Estimates, from a fitted model

# ML-estimated linear thermal expansivity [ppm/K]; ML-estimated formation enthalpy [eV per atom]
Na0.94Ti0.11Ni0.89O2, 14 -1.6
VMgMo2C2, 8 -0.28
P-1 CsSnTe0.9Se2.1, 26 -0.76
SrNdMgGa2, 16 -0.50
Cr2NiH4O9, 18 -1.4
V2S2O3, 14 -1.8
Co2Ir6O11, 6.6 -0.9
Nd0.1Yb0.9VO4, 5.0 -3.1